## Pt8Sn(111) slab (I4/mmm, no. 139)
ML-r2SCAN results
surface energy: 1.6 J/m2